Estimated by a model fitted to DFT

According to ML-r²SCAN+rVV10, Yb₃Si₅ (101̄1) grown on Hf₅Te₄ (100) has a separation work of 0.77 J/m2.
According to ML-r²SCAN+rVV10, NaNO₃ (0001) grown on Si₂N₂O (010) has a separation work of 1.09 J/m2.
At the ML-r²SCAN+rVV10 level, Pd₇Se₄ (010) grown on HfMo₂ (100) shows a separation work of 4.24 J/m2.
At the ML-r²SCAN+rVV10 level, Pnnm CuSe2(001) on R-3m NaLuS2(10-14) (remark: this method failed a lab check: work of separation) shows a separation work of 0.46 J/m2.
At the ML-r²SCAN+rVV10 level, FeB-structured TiB (101) with a W (110) overlayer (remark: this method has passed no lab check, and failed one on pairs that react) shows an ideal work of separation (W_sep) of 4.45 J/m2.
According to ML-r²SCAN+rVV10, Mo₂GaC (0001) grown on LiI (100) (remark: this method failed a lab check: work of separation) has a separation work of 1.01 J/m2.
According to ML-r²SCAN+rVV10, Pnma K2SO4(100) on R-3m Ba3P2O8(0001) has a separation work of 0.69 J/m2.
At the ML-r²SCAN+rVV10 level, Zr₂Se (010) grown on AuZn (100) shows a separation work of 2.69 J/m2.